Properties predicted by machine learning for known or invented materials:

## AgZnPS$_{4}$ in Pna2$_{1}$, As substitutional on S, at the allowed chemical potentials that minimize its formation energy
ML-r2SCAN with HSE06 band edges results
remark: further charges may be stable
defect formation energy at mid-gap: 1.43 eV

## Ca2Ga2SeS4 in P-3m1, N on S's site, in the growth that favours it most
ML-r2SCAN+rVV10 with HSE06 band edges results
remark: further charges may be stable
defect formation energy at mid-gap: 2.07 eV

## CsLiPbS$_{2}$ in C2/m, interstitial H atom
an ML model of the study of a defect (r2SCAN, against HSE06's band edges) results
remark: further charges may be stable
ΔE$_{f}$ of the defect at midgap under optimal growth conditions for its formation: 1.18 eV

## Sm$_{3}$Au$_{3}$Bi$_{4}$ in I$\bar{4}$3d, Pr substitutional on Sm, at the allowed chemical potentials that minimize its formation energy
ML-r2SCAN+rVV10 with HSE06 band edges results
remark: further charges may be stable
defect formation energy at mid-gap: -0.01 eV

## CaMo$_{2}$O$_{7}$ in P2$_{1}$, Pt substitutional on Ca
an ML model of the study of a defect (r2SCAN, against HSE06's band edges) results
remark: further charges may be stable
ΔE$_{f}$ of the defect at midgap under optimal growth conditions for its formation: 1.28 eV

## Li$_{2}$YSbS$_{4}$ in Imma, Li vacancy, at the allowed chemical potentials that minimize its formation energy
ML-r2SCAN+rVV10 with HSE06 band edges results
remark: further charges may be stable
defect formation energy at mid-gap: -0.28 eV

## Ba$_{2}$Cu(AsO$_{4}$)$_{2}$ in P$\bar{1}$, Ba vacancy, at the allowed chemical potentials that minimize its formation energy
ML-r2SCAN with HSE06 band edges results
remark: further charges may be stable
defect formation energy at mid-gap: 2.56 eV

## ZrP$_{2}$O$_{7}$ in Pa$\bar{3}$, Nb substitutional on P, at the allowed chemical potentials that minimize its formation energy
ML-r2SCAN with HSE06 band edges results
remark: further charges may be stable
defect formation energy at mid-gap: 1.44 eV

## Sr$_{3}$W$_{2}$O$_{9}$ in C2/c, Mn substitutional on Sr, at the allowed chemical potentials that minimize its formation energy
ML-r2SCAN with HSE06 band edges results
remark: further charges may be stable
defect formation energy at mid-gap: 0.85 eV

## ordered Al$_{0.875}$In$_{0.125}$N in Cm, Al self-interstitial, at the allowed chemical potentials that minimize its formation energy
ML-r2SCAN with HSE06 band edges results
remark: further charges may be stable
defect formation energy at mid-gap: 6.68 eV

## ordered In$_{0.25}$Al$_{0.75}$N in Cm, O substitutional on In
an ML model of the study of a defect (r2SCAN, against HSE06's band edges) results
remark: further charges may be stable
ΔE$_{f}$ of the defect at midgap under optimal growth conditions for its formation: 6.01 eV

## GeSeTe in P21/c, Se on Te's site, in the growth that favours it most
ML-r2SCAN+rVV10 with HSE06 band edges results
remark: further charges may be stable
defect formation energy at mid-gap: -0.01 eV